# Properties predicted by machine learning for known or invented materials

| compound | space group | case | method | remark | result |
|---|---|---|---|---|---|
| intermetallic LaPdAu | P-6m2 | - | ML-r2SCAN | - | vl 3.21 km s⁻¹ |
| Li6Mg6GaAlP8 | F-43m | - | ML-r2SCANh | - | estimated band gap with SOC 2.20 eV |
| film of L10 MnPt (001) on LiZnF3 (100) (Pm-3m) | - | - | ML-r2SCAN+rVV10 | - | potential step due to the interface dipole 0.20 eV |
| indium molybdenum oxide (In3MoO7) | P21 | - | ML-r2SCAN | - | polaronic electron mass 0.68 m₀ |
| vanadium ruthenium germanide (V2RuGe) | P21/m | - | ML-r2SCAN | - | αs (opaque sample) 40.7 % |
| intermetallic Ag6PdGa | P-6m2 | - | ML-r2SCAN | - | imaginary part of the dielectric constant due to interband transitions at 0.5 eV 102 |
| Y6LuTe2P2Se3 | Fmmm | - | ML-r2SCAN | - | C13 52 GPa |
| cuspidine-type La4Ga2O9 | - | vacancy on the O sublattice, in the growth that favours it most | ML-r2SCAN with HSE06 band edges | further charges may be stable | ΔEf(q = -1) with the Fermi energy at the VBM 6.24 eV |
| sodium cadmium aluminum sulfide (NaCd2AlS4) | I-42m | - | ML-r2SCAN | - | maximum effective transverse piezoelectric coefficient e31,f 0.44 C/m2 |
| Nb4BRh2 | Cmcm | - | ML-r2SCAN | - | reflectivity at 550 nm 60.7 % |
| Pr2MoSrO6 | P21/c | - | ML-r2SCAN+U | - | volume 14.6 Å3/atom |
| lanthanum lutetium oxide (LaLu3O6) | P21/m | - | ML-r2SCAN | - | elastic anisotropy (universal index) 0.272 |
| intermetallic Al2Zn6Tc3Ag13 | P-6m2 | - | ML-r2SCAN | - | ρ0λ along the best axis 13.7 ×10⁻¹⁶ Ω m² |
| HgGa2TeSe3 | P1 | - | ML-r2SCAN+rVV10 shifted to the HSE06 gap | - | birefringence in the long-wavelength limit 0.075 |
| Cu2SnGeSe4 | Pmn21 | - | ML-r2SCAN | - | wavenumber of the highest-lying longitudinal polar phonon 250 1/cm |
| Hf3SnO8 | R-3m | at 300 K | ML-r2SCAN | - | phonon thermal conductivity (κph) 8.9 W/m-K |